Rough figures, taken from calculations and perturbed at random

wurtzite GaN [#186], complex formed by a substitutional Li impurity at the Ga site and a substitutional C impurity at the N site; approximate HSE (remark: C_N–Li_Ga can rearrange into a lower defect); binding energy (positive if they attract) (between neutral defects) 1.15 eV
HfZrO4 [Pc], B migration by the interstitial mechanism, ordered ferroelectric, charge +3; approximate HSE; migration barrier (along [1 0 0]) 0.56 eV
GaInO4Zn [#10], complex formed by a missing O atom and a substitutional N impurity at the O site, ordered alloy phase; approximate HSE; binding energy (positive if they attract) (N_O(-1) + v_O(0) → N_O–v_O(-1)) 0.44 eV
c-Si, complex formed by a substitutional Zn impurity and a substitutional Zn impurity; approximate HSE; binding energy (positive if they attract) (Zn_Si(-1) + Zn_Si(0) → Zn_Si–Zn_Si(-1)) 1.77 eV
zircon (O4SiZr), complex formed by a substitutional N impurity at the O site and a substitutional F impurity at the O site; approximate HSE; binding energy (positive if they attract) (between neutral defects) 3.77 eV
bixbyite In2O3 [#206], complex formed by a substitutional N impurity at the O site and a substitutional Ga impurity at the In site; approximate HSE; binding energy (positive if they attract) (Ga_In(0) + N_O(+3) → Ga_In–N_O(+3)) 1.16 eV
4H-CSi, complex formed by a substitutional Ge impurity at the Si site and a substitutional Ga impurity at the Si site; approximate HSE; binding energy (positive if they attract) (Ga_Si(0) + Ge_Si(0) → Ga_Si–Ge_Si(0)) -0.23 eV
h-BN, complex formed by a substitutional C impurity at the B site and a substitutional C impurity at the B site; approximate HSE; transition level above valence band (+1/0) 3.61 eV
HfO2 [#29], complex formed by a substitutional C impurity at the O site and a substitutional C impurity at the O site; approximate HSE (remark: a level of C_O–C_O may be missing); transition level above valence band (-2/-4) 5.61 eV
monoclinic O2Zr, complex formed by a substitutional Ge impurity at the Zr site and a substitutional Al impurity at the Zr site; approximate HSE (remark: the host may rearrange around Al_Zr–Ge_Zr(+2); the host may rearrange around Al_Zr(+1)); binding energy (positive if they attract) (Al_Zr(+1) + Ge_Zr(+1) → Al_Zr–Ge_Zr(+2)) 0.29 eV
α-Al2O3 [#167], complex formed by a missing Al atom and a substitutional Hf impurity at the Al site; approximate HSE (remark: v_Al can rearrange into a lower defect); binding energy (positive if they attract) (between neutral defects) 7.05 eV
diamond-cubic Ge [Fd-3m], In on Ge's site next to In on Ge's site; approximate HSE; binding energy (positive if they attract) (In_Ge(-1) + In_Ge(-1) + h⁺ → In_Ge–In_Ge(-1)) -0.16 eV
CuAu-I ordered InGaAs2 [P-4m2], Be on Ga's site next to a vacancy of Ga, an ordered alloy; approximate HSE (remark: Be_Ga–v_Ga(-1) can rearrange into a lower defect; Be_Ga–v_Ga can rearrange into a lower defect); transition level above valence band (-1/-2) 0.09 eV
3C-GaP, complex formed by a missing P atom and a substitutional S impurity at the P site; approximate HSE (remark: the host may rearrange around S_P–v_P(0); S_P–v_P can rearrange into a lower defect; v_P can rearrange into a lower defect); binding energy (positive if they attract) (between neutral defects) 1.64 eV
α-quartz O2Si, complex formed by an interstitial K atom and a substitutional C impurity at the Si site; approximate HSE; binding energy (positive if they attract) (C_Si(0) + K_i(+1) → C_Si–K_i(+1)) 0.32 eV
beta-Ga2O3, complex formed by a substitutional Hf impurity at the Ga site and a substitutional Be impurity at the Ga site; approximate HSE; transition level above valence band (+1/0) 0.8 eV
2H-Se2W, complex formed by a substitutional P impurity at the Se site and a substitutional Cl impurity at the Se site; approximate HSE; binding energy (positive if they attract) (between neutral defects) 1.56 eV
wurtzite ZnO [P63mc], vacancy of Zn next to interstitial H; approximate HSE; binding energy (positive if they attract) (v_Zn(-2) + H_i(+1) → v_Zn–H_i(-1)) 3.23 eV
cubic SeZn, complex formed by a substitutional N impurity at the Se site and a substitutional In impurity at the Zn site; approximate HSE; binding energy (positive if they attract) (Fermi level at the conduction band's bottom) 0.49 eV
ZnTe [F-43m], B migration by the interstitial mechanism, zinc-blende, charge +1; approximate r²SCAN; migration barrier (in all three dimensions) 0.77 eV
tungstenite (S2W) [#194], complex formed by an interstitial H atom and a substitutional N impurity at the S site; approximate HSE; binding energy (positive if they attract) (Fermi level at the valence band's top) 2.69 eV
cubic diamond (C), complex formed by a substitutional Sn impurity and a substitutional Ge impurity; approximate HSE (remark: Ge_C–Sn_C(0) may not be converged); binding energy (positive if they attract) (between neutral defects) -3.41 eV
wurtzite AlN [P63mc], Ga on Al's site next to interstitial N; approximate HSE; transition level above valence band (0/-1) 2.6 eV